Properties predicted by machine learning (not first-principles results)

Be3GaAsS3 (space group Pmm2)
functional: ML-r²SCAN+rVV10
shear modulus G: 60 GPa

RePd2 (space group Cmcm)
functional: ML-DFT (PBEsol)
shear modulus G: 106 GPa